Compound & Space group & Case & Method & Unrelaxed formation energy [eV] \\
\hline
YNi2Si & Pnma & neutral Y vacancy, Y-rich & ML-r2SCAN meta-GGA & 3.83 \\
Ti3AlO4 & Pm-3m & neutral v_O, O-rich & ML-r2SCAN meta-GGA & 5.5 \\